Estimated by a model fitted to DFT

BN [P6₃/mmc], chromium hopping between interstitial positions, hexagonal, q=+2 by ML-predicted DFT-HSE06 => migration barrier 0.45 eV
zinc sulfide (ZnS) [F4̄3m], vacancy-mediated nitrogen diffusion on the sulfur sublattice, zinc-blende, q=-1 by ML-predicted DFT-r2SCAN => migration barrier 2.61 eV
SiO₂ [P3₂21], copper hopping between interstitial positions, α-quartz, q=+2 by surrogate DFT-r2SCAN => migration barrier 0.15 eV
SiC [F4̄3m], vacancy-mediated ruthenium diffusion on the silicon sublattice, 3C, q=+3 by ML-estimated DFT-HSE06 => migration barrier 5.47 eV
copper oxide (Cu₂O) [Pn3̄m], cobalt hopping between interstitial positions, cuprite, q=+1 by ML-DFT-r2SCAN => migration barrier 0.64 eV
zinc oxide (ZnO), vacancy-mediated indium diffusion on the zinc sublattice, q=-1 by ML-DFT-HSE06 => migration barrier 1.26 eV
C [Fd3̄m], iodine hopping between interstitial positions, diamond-cubic, q=+3 by surrogate DFT-r2SCAN => migration barrier 5.56 eV
calcium fluoride (CaF₂) [Fm3̄m], nickel hopping between interstitial positions, fluorite-type, q=+1 by estimated DFT-r2SCAN => migration barrier 1.69 eV
aluminum arsenide (AlAs), cobalt hopping between interstitial positions, q=-1 by ML-estimated DFT-r2SCAN => migration barrier 0.64 eV
Ti [P6₃/mmc], vacancy-mediated manganese diffusion on the titanium sublattice, hcp by ML-estimated DFT-r2SCAN => migration barrier 0.73 eV
titanium carbide (TiC) [Fm3̄m], vacancy-mediated tantalum diffusion on the carbon sublattice, rock-salt by estimated DFT-r2SCAN => migration barrier 4.9 eV
titanium oxide (TiO₂) [I4₁/amd], rhenium hopping between interstitial positions, anatase, q=+5 by estimated DFT-r2SCAN => migration barrier 2.12 eV
Ge, vacancy-mediated manganese diffusion on the germanium sublattice, q=-1 by estimated DFT-HSE06 => migration barrier 1.12 eV
aluminum nitride (AlN), antimony hopping between interstitial positions, q=+3 by ML-predicted DFT-HSE06 => migration barrier 2 eV
gallium nitride (GaN), vacancy-mediated tellurium diffusion on the nitrogen sublattice, q=+2 by ML-predicted DFT-r2SCAN => migration barrier 4.38 eV
BAs [F4̄3m], zirconium hopping between interstitial positions, zinc-blende, q=+1 by ML-estimated DFT-HSE06 => migration barrier 3.05 eV
gallium antimonide (GaSb), palladium hopping between interstitial positions, q=0 by surrogate DFT-r2SCAN => migration barrier 0.32 eV
tin oxide (SnO₂) [P4₂/mnm], vacancy-mediated arsenic diffusion on the oxygen sublattice, rutile, q=-1 by ML-estimated DFT-r2SCAN => migration barrier 3.2 eV
Mo, vacancy-mediated niobium diffusion on the molybdenum sublattice by estimated DFT-r2SCAN => migration barrier 1.49 eV
lithium tantalum oxide (LiTaO₃) [R3c], bromine hopping between interstitial positions, rhombohedral, q=-1 by estimated DFT-r2SCAN => migration barrier 1.11 eV
cobalt silicide (CoSi₂) [Fm3̄m], vacancy-mediated oxygen diffusion on the cobalt sublattice, fluorite-type by ML-estimated DFT-r2SCAN => migration barrier 3.71 eV
SrTiO3 [I4/mcm], Mo migration by the interstitial mechanism, tetragonal, charge +4 by ML-predicted DFT-r2SCAN => migration barrier 2.54 eV
hafnium oxide (HfO₂) [P2₁/c], cobalt hopping between interstitial positions, monoclinic, q=+1 by surrogate DFT-HSE06 => migration barrier 3.03 eV
cadmium telluride (CdTe), tantalum hopping between interstitial positions, q=+3 by ML-predicted DFT-r2SCAN => migration barrier 1.09 eV
yttrium fluoride (YF₃) [Pnma], copper hopping between interstitial positions, orthorhombic, q=+1 by ML-predicted DFT-r2SCAN => migration barrier 1.09 eV
yttrium aluminum oxide (Y₃Al₅O₁₂) [Ia3̄d], antimony hopping between interstitial positions, garnet, q=+3 by surrogate DFT-r2SCAN => migration barrier 1.15 eV
zirconium oxide (ZrO₂) [P4₂/nmc], chromium hopping between interstitial positions, tetragonal, q=+3 by surrogate DFT-r2SCAN => migration barrier 2.4 eV
scandium oxide (Sc₂O₃) [Ia3̄], arsenic hopping between interstitial positions, bixbyite, q=-1 by estimated DFT-r2SCAN => migration barrier 1.14 eV
magnesium oxide (MgO), vacancy-mediated strontium diffusion on the magnesium sublattice, q=-2 by ML-DFT-r2SCAN => migration barrier 2.49 eV
zinc telluride (ZnTe), silicon hopping between interstitial positions, q=0 by ML-predicted DFT-r2SCAN => migration barrier 0.51 eV
indium oxide (In₂O₃) [Ia3̄], vacancy-mediated tantalum diffusion on the indium sublattice, bixbyite, q=-2 by surrogate DFT-r2SCAN => migration barrier 2.88 eV
gallium phosphide (GaP), antimony hopping between interstitial positions, q=+1 by ML-estimated DFT-r2SCAN => migration barrier 0.89 eV